ML estimates for materials that may not exist (not calculations)

At the ML-HSEsol level, tetragonal CaMg$_7$Hg$_8$Cd$_{16}$S$_{32}$ (space group P-42m, tetragonal) shows a formation energy per atom of -0.8 eV atom⁻¹.
According to ML-r2SCAN+rVV10, W(100) [Im-3m] with a cubic YIr$_2$(111) overlayer, coincidence cell 2 (remark: this method failed a lab check) has a work of interfacial separation of 5.1 J m-2.